# Surrogate-model predictions for materials that may not exist

With ML-r²SCAN, we obtain for Ba3YTi8 in R3m a ρλ of 28.9 ×10⁻¹⁶ Ω m².
With ML-r²SCAN, we obtain for ZrMoAl₂ in Fm3̄m a modulus of elasticity of 127 GPa.